Estimates for ideal, clean interfaces

{"compound": "R-3c Ga2O3(0001) on R-3 ZnTiO3(0001)", "method": "ML-r2SCAN+rVV10", "work of separation [J/m²]": 2.32}
{"compound": "CuAl2-structured Ta2Si(101) covered by Ru(0001)", "method": "ML-r2SCAN+rVV10", "remark": "this method has passed no lab check, and failed one on pairs that react", "work of separation [J/m²]": 5.14}
{"compound": "film of P6_322 Ni3N(11-21) on P-6m2 LiPd(10-11)", "method": "ML-r2SCAN+rVV10", "work of separation [J/m²]": 3.25}
{"compound": "film of P-3m1 Pr2O2S(0001) on P-3m1 Hf2N2S(01-11)", "method": "ML-r2SCAN+rVV10", "work of separation [J/m²]": 1.15}
{"compound": "film of Fm-3m RbF(100) on P-4m2 AlGaAs2(100) [zincblende (110)]", "method": "ML-r2SCAN+rVV10", "work of separation [J/m²]": 0.22}
{"compound": "film of Pm-3n W(110) on P6_3/mmc Ti(10-11)", "method": "ML-r2SCAN+rVV10", "work of separation [J/m²]": 5.38}
{"compound": "film of P6/mmm HfB2(0001) on F-43m InSb(111)A", "method": "ML-r2SCAN+rVV10", "remark": "this method failed a lab check: work of separation", "work of separation [J/m²]": 2.97}
{"compound": "film of F-43m ScAuSn(110) on F-43m ZrCoBi(110)", "method": "ML-r2SCAN+rVV10", "work of separation [J/m²]": 3.4}
{"compound": "film of Im-3m W(100) on Cmcm InBr(010)", "method": "ML-r2SCAN+rVV10", "remark": "this method failed a lab check: work of separation", "work of separation [J/m²]": 1.56}
{"compound": "film of F-43m ZnSe(111)A on F-43m AlP(111)A", "method": "ML-r2SCAN+rVV10", "work of separation [J/m²]": 1.03}
{"compound": "P63/mmc Cd(0001) on I-42d CuAlS2(110)", "method": "ML-r2SCAN+rVV10", "remark": "this method failed a lab check: work of separation", "work of separation [J/m²]": 0.46}
{"compound": "film of P6_3/mmc Cd(10-11) on P4_2/mnm GeO2(100)", "method": "ML-r2SCAN+rVV10", "remark": "this method failed a lab check: work of separation", "work of separation [J/m²]": 0.7}
{"compound": "film of I4_1/amd Sn(100) on Pm-3m ThRh3(110)", "method": "ML-r2SCAN+rVV10", "work of separation [J/m²]": 3.73}
{"compound": "film of I4_1/amd HfSiO4(101) on Fm-3m Cs2GeF6(110)", "method": "ML-r2SCAN+rVV10", "work of separation [J/m²]": 0.52}
{"compound": "film of Fm-3m ScSb(100) on Pm-3m SmRh(111)", "method": "ML-r2SCAN+rVV10", "work of separation [J/m²]": 2.09}
{"compound": "Pm-3m Ba3SnO(111) on P-6m2 ZrTe(11-20)", "method": "ML-r2SCAN+rVV10", "work of separation [J/m²]": 1.77}
{"compound": "BaO-terminated cubic perovskite-structured BaZrO3(001) covered by Mg(0001)", "method": "ML-r2SCAN+rVV10", "remark": "this method failed a lab check: a work of adhesion's change between two substrates", "work of separation [J/m²]": 0.6}
{"compound": "film of Fd-3m NdMg2(100) on Pnma YCuS2(100)", "method": "ML-r2SCAN+rVV10", "remark": "this method failed a lab check: work of separation", "work of separation [J/m²]": 1.52}
{"compound": "Pm-3m YbPd(111) on P63/mcm Hf5Al3N(0001)", "method": "ML-r2SCAN+rVV10", "work of separation [J/m²]": 3.88}
{"compound": "film of Fd-3m NdPt2(100) on Pm-3m FeCo(110)", "method": "ML-r2SCAN+rVV10", "work of separation [J/m²]": 3.45}
{"compound": "film of Pm-3m CsPbF3(110) on F-43m GaP(110)", "method": "ML-r2SCAN+rVV10", "work of separation [J/m²]": 0.53}
{"compound": "film of Pm-3m LaPb3(111) on Pnma SrY2O4(100)", "method": "ML-r2SCAN+rVV10", "remark": "this method failed a lab check: work of separation", "work of separation [J/m²]": 0.76}
{"compound": "Cu(001) on LaAlO3(11−20) (rhombohedral perovskite structure)", "method": "ML-r2SCAN+rVV10", "remark": "this method failed a lab check: a work of adhesion's change between two substrates", "work of separation [J/m²]": 1.19}
{"compound": "TiAl-terminated antiperovskite-structured Ti3AlN(111) covered by Pb(111)", "method": "ML-r2SCAN+rVV10", "remark": "this method has passed no lab check, and failed one on pairs that react", "work of separation [J/m²]": 2.08}